formula; space group; method; ωLO,max [1/cm]
Ga3O4; C2/c; ML-r2SCAN meta-GGA; 770